| Formula | Symmetry | Theory | ω_p [eV] |
|---|---|---|---|
| La2MgS3 | P-3m1 | ML-DFT (r2SCAN) | 2.86 |
| NbFe2Rh3 | Cmm2 | ML-DFT (r2SCAN) | 3.29 |
| Sr3Pd4Au2 | C2/m | ML-DFT (r2SCAN) | 3.53 |
| Sc5CuGa4 | P4/mmm | ML-DFT (r2SCAN) | 3.23 |
| Ti4TaMn | C2/m | ML-DFT (r2SCAN) | 3.24 |
| Y4RuCu | C2/c | ML-DFT (r2SCAN) | 2.08 |
| CrGa4CoN6 | Cmc2_1 | ML-DFT (r2SCAN) | 0.93 |
| Sr2Zn4GaAs3 | P-4m2 | ML-DFT (r2SCAN) | 4.50 |